Note: every value here is a machine-learned estimate of the named method's result; none was calculated or measured. Some random noise has been added.

The ML-estimated r2SCAN functional places the dopant segregation energy (positive if the dopant prefers the semiconductor interior to every interface site) for the amorphous Y2Zr2O7/Si3Ge(001) heterointerface hosting the Ta interstitial (remark: an idealized interface; a learned potential made the glass) at 0.2 eV.
For reference, the ML-estimated r2SCAN+rVV10 work of separation (relaxed, with the impurity staying on whichever surface gives the lower energy) for the Ru(0001)/BaO-ended BaSnO3(001) (cubic perovskite structure) boundary decorated with a sheet density of 7.9e14 Mg atoms per cm² (remark: this method failed a lab check: a work of adhesion's change between two substrates) is 1.3 J/m2.
Checked the ML-estimated HSE06 pair binding energy (energy of the isolated neutral defects minus that of the neutral pair) for substitutional Ag on the Ge site directly beside a single Zr atom replacing Si in SiGe and got 1.2 eV.
ML-estimated HSE06 predicts the defect-pair binding energy for substitutional Y on the B site next to Au substituting for B in zinc-blende BAs (remark: all defects neutral) to be 0.8 eV.
The value we adopt for the ML-estimated HSE06 complex binding energy (sum of the two neutral formation energies minus that of the neutral pair) of a complex of the In-on-Ge substitution and Li occupying one Ge site at nearest-neighbour separation in SiGe, ordered as zinc blende (the real alloy is random) is 1.3 eV.
The entry for Co(0001) on Sn-ended orthorhombic perovskite-type SrSnO3(010) with 9.2e14 C atoms per square centimetre between them (remark: this method failed a lab check: a work of adhesion's change between two substrates) records the ML-estimated r2SCAN+rVV10 relaxed separation energy per unit area as 1.8 J/m².
At the ML-estimated HSE06 level, the defect-pair binding energy (all species neutral, positive for attraction) for the nearest-neighbour configuration of Se at a site normally held by Mo and the N-on-Mo substitution in monolayer MoTe2 is 1.43 eV.
The table lists the ML-estimated r2SCAN segregation energy (best interface site versus semiconductor bulk, negative values favour pile-up) for the W_i defect sitting between the YRh film and the Si(111) surface (remark: an idealized interface) as -1.0 eV.
Applied to the complex formed when interstitial Ru joins a monovacancy with one Sn substituted in its first shell in Ge (Fd-3m) (remark: all defects neutral), ML-estimated HSE06 gives the binding energy of the added interstitial as 3.2 eV.
The ML-estimated r2SCAN segregation energy (minimum dopant energy over interface sites minus its energy within the semiconductor) for Ga occupying one Si site at the boundary between Si(110) and a film of NiAl (remark: an idealized interface) is -1.0 eV.
Note on substitutional Ta on the Te site adjacent to a single H atom replacing Mo in monolayer MoTe2: neutral-pair binding energy with ML-estimated HSE06 is 3.1 eV.
We consider a single H atom replacing O with Cl at an interstitial site as its nearest neighbour in quartz-type GeO2, for which the ML-estimated HSE06 neutral binding energy (referenced to the two isolated neutral defects, positive if pairing is favoured) is about 2.7 eV.
The ML-estimated r2SCAN data give the bulk-to-interface segregation energy for the Mn interstitial at the plane of contact between CaGe2 and Si(111) (remark: an idealized interface) as -0.46 eV.
Modelling Na at an interstitial site attached to a complex of one vacancy and one In on adjoining lattice sites in Ge (Fd-3m) (remark: all defects neutral) with ML-estimated HSE06, one finds that the incremental interstitial binding energy is 1.64 eV.
Here the pair binding energy (neutral charge states, negative if unbound) for SnO2 (P42/mnm) with Bi at a site normally held by O sitting right next to Si substituting for O is given by ML-estimated HSE06 as -2.35 eV.
